At the ML-DFT-HSE06 level, the (10$\bar{2}$) surface plane of Zn$_4$Hg$_3$Te$_6$Se [P2] (from the bulk band edges) shows an ionization potential of 5.47 eV.

According to ML-DFT-HSE06, the (001) surface plane of ordered AlSb$_{0.75}$As$_{0.25}$ [I$\bar{4}$2m] (from the bulk band edges) has an ionization potential of 5.48 eV.

At the ML-r2SCAN+U level, the (10-1) surface of Ba2InSbO6 [P21/c] (from the bulk band edges) shows an ionization potential of 6.25 eV.

According to ML-DFT-HSE06, the (100) surface plane of HfCrF$_6$ [Fm$\bar{3}$m] (from the bulk band edges) has an ionization potential of 6.34 eV.

According to ML-DFT-HSE06, the (102) surface of BaGeN2 [I-42d] (from the bulk band edges) has an ionization potential of 3.95 eV.

According to ML-r2SCAN+rVV10, the (100) surface plane of ZnInAlTe$_4$ [I$\bar{4}$] (from the bulk band edges) has an ionization potential of 5.85 eV.

According to ML-r2SCAN+rVV10, the (102) surface plane of BaSrGeS$_4$ [P2$_1$/m] (from the bulk band edges) has an ionization potential of 4.84 eV.

At the ML-DFT-HSE06 level, the (10$\bar{1}$0) surface plane of SrPtO$_3$ [P6$_3$mc] (from the bulk band edges) shows an ionization potential of 5.07 eV.

At the ML-DFT-r2SCAN level, the (100) surface of Ti2SiN4 [P21] (from the bulk band edges) shows an ionization potential of 5.66 eV.

According to ML-DFT-r2SCAN, the (001) surface of GdMoO4Br [P21] (from the bulk band edges) has an ionization potential of 8.03 eV.

At the ML-r2SCAN+rVV10 level, the (0001) surface plane of In$_2$S$_3$ [R$\bar{3}$m] (from the bulk band edges) shows an ionization potential of 6.94 eV.

At the ML-DFT-HSE06 level, the (0001) surface plane of WSeS [P$\bar{3}$m1] (from the bulk band edges) shows an ionization potential of 5.40 eV.

According to ML-DFT-HSE06, the (211) surface plane of SrY$_2$PdO$_5$ [P4/mbm] (from the bulk band edges) has an ionization potential of 5.67 eV.

According to ML-r2SCAN+rVV10, the (101) surface plane of CdBeTe$_2$ [Pmn2$_1$] (from the bulk band edges) has an ionization potential of 5.27 eV.

At the ML-DFT-HSE06 level, the (001) surface plane of Ho$_2$Ni(SO$_4$)$_2$(TeO$_3$)$_2$ [P$\bar{1}$] (from the bulk band edges) (remark: 4f levels left out) shows an ionization potential of 7.65 eV.

At the ML-DFT-r2SCAN level, the (100) surface plane of Ca$_3$MgGe$_2$O$_8$ [P2$_1$/c] (from the bulk band edges) shows an ionization potential of 7.38 eV.

At the ML-r2SCAN+rVV10 level, the (010) surface plane of Zn$_3$P$_2$S$_8$ [I222] (from the bulk band edges) shows an ionization potential of 6.43 eV.

At the ML-DFT-HSE06 level, the (010) surface plane of TlSCN [Pbcm] (from the bulk band edges) shows an ionization potential of 5.80 eV.

At the ML-DFT-HSE06 level, the (110) surface plane of MnMoS$_4$ [P2/c] (from the bulk band edges) shows an ionization potential of 6.07 eV.

According to ML-DFT-HSE06, the (100) surface plane of Na$_5$NBr$_2$ [Immm] (from the bulk band edges) has an ionization potential of 3.72 eV.

According to ML-DFT-HSE06, the (101) surface plane of LiH$_2$F$_3$ [Pnma] (from the bulk band edges) has an ionization potential of 10.59 eV.

At the ML-DFT-r2SCAN level, the (100) surface of BaZnO2 [Cmcm] (from the bulk band edges) shows an ionization potential of 4.23 eV.

According to ML-DFT-HSE06, the (100) surface plane of Cs$_2$NiVS$_4$ [C2/c] (from the bulk band edges) has an ionization potential of 4.49 eV.

According to ML-DFT-HSE06, the (11-20) surface of Cs3Hg6Bi [R3m] (from the bulk band edges) has an ionization potential of 3.21 eV.

At the ML-DFT-r2SCAN level, the (10$\bar{1}$) surface plane of LiCa$_8$Si$_7$P$_{15}$ [P$\bar{1}$] (from the bulk band edges) shows an ionization potential of 4.27 eV.

According to ML-DFT-HSE06, the (01$\bar{1}$) surface plane of MgZnCdSb$_2$S$_6$ [P1] (from the bulk band edges) has an ionization potential of 6.33 eV.

At the ML-r2SCAN+rVV10 level, the (001) surface plane of Ra$_3$Zr$_2$S$_7$ [I4/mmm] (from the bulk band edges) shows an ionization potential of 4.39 eV.

According to ML-DFT-r2SCAN, the (33-1) surface of Na3Tl2(PO4)3 [C2/c] (from the bulk band edges) has an ionization potential of 7.11 eV.

At the ML-DFT-HSE06 level, the (001) surface plane of BiCoO$_3$ [P4mm] (from the bulk band edges) shows an ionization potential of 5.64 eV.

At the ML-DFT-r2SCAN level, the (110) surface of CdNi3O4 [Pmn21] (from the bulk band edges) shows an ionization potential of 5.05 eV.

At the ML-r2SCAN+rVV10 level, the (100) surface of Sr2ZnBiP [P21/m] (from the bulk band edges) shows an ionization potential of 3.00 eV.

According to ML-r2SCAN+U, the (110) surface of ZnO [Fm-3m] (from the bulk band edges) has an ionization potential of 5.74 eV.